# Neural-network predictions for real and hypothetical materials

* monoclinic Sr2ZnSbP (P2_1/m): ML-r2SCAN + spin-orbit coupling conduction-electron spin splitting 0.0 meV
* orthorhombic Cs2NaLaF6 (Pna2_1): ML-r2SCAN + spin-orbit coupling conduction-electron spin splitting 0.0 meV
* orthorhombic RaGa4O7 (Pnma): ML-r2SCAN + spin-orbit coupling conduction-electron spin splitting 0.0 meV
* trigonal Ba3Zr2TiO9 (P-3m1): ML-r2SCAN + spin-orbit coupling conduction-electron spin splitting 0.0 meV
* CsRb2NaO2 (Pnnm): ML-r2SCAN + spin-orbit coupling conduction-electron spin splitting 0.0 meV
* monoclinic RaYNaO3 (Cc): ML-r2SCAN + spin-orbit coupling conduction-electron spin splitting 0.0 meV
* rhombohedral Rb2CdGeBr6 (R3): ML-r2SCAN + spin-orbit coupling conduction-electron spin splitting 0.0 meV
* triclinic C11H12BrF3N2O2RuSe (P-1): ML-r2SCAN + spin-orbit coupling conduction-electron spin splitting 0.0 meV
* orthorhombic Si17H16O3 (Fdd2): ML-r2SCAN + spin-orbit coupling conduction-electron spin splitting 0.0 meV
* tetragonal Na2ZnBr4 (I-42m): ML-r2SCAN + spin-orbit coupling conduction-electron spin splitting 0.0 meV
* SrCa7MgPdO10 (C2/m): ML-r2SCAN + spin-orbit coupling conduction-electron spin splitting 0.0 meV
* tetragonal Cs2SiI2Br4 (I4/mmm): ML-r2SCAN + spin-orbit coupling conduction-electron spin splitting 0.0 meV
* In4Te3SeO8 (R-3c): ML-r2SCAN + spin-orbit coupling conduction-electron spin splitting 0.0 meV
* hexagonal In2(HAsO3)3 (P6_3/m): ML-r2SCAN + spin-orbit coupling conduction-electron spin splitting 0.0 meV
* orthorhombic Ti6SeSO16 (Pna2_1): ML-r2SCAN + spin-orbit coupling conduction-electron spin splitting 0.0 meV
* orthorhombic Cs3PaS4 (Cmmm): ML-r2SCAN + spin-orbit coupling conduction-electron spin splitting 0.0 meV
* orthorhombic NaRb2LiO2 (Pnnm): ML-r2SCAN + spin-orbit coupling conduction-electron spin splitting 0.0 meV
* orthorhombic cadmium hydroxyfluoride (P2_12_12_1): ML-r2SCAN + spin-orbit coupling conduction-electron spin splitting 0.0 meV
* monoclinic Na4AcLa2TlO8 (C2/m): ML-r2SCAN + spin-orbit coupling conduction-electron spin splitting 0.0 meV
* rhombohedral Ti3Sb2(VO4)6 (R3): ML-r2SCAN + spin-orbit coupling conduction-electron spin splitting 0.6 meV
* tetragonal Sr3I2F4 (I4/mmm): ML-r2SCAN + spin-orbit coupling conduction-electron spin splitting 0.0 meV
* orthorhombic Rb2CsInSb2 (Ibam): ML-r2SCAN + spin-orbit coupling conduction-electron spin splitting 0.0 meV
* LiScNiGe (F-43m): ML-r2SCAN + spin-orbit coupling conduction-electron spin splitting 0.1 meV
* orthorhombic Mg2PdH4 (Cmcm): ML-r2SCAN + spin-orbit coupling conduction-electron spin splitting 0.0 meV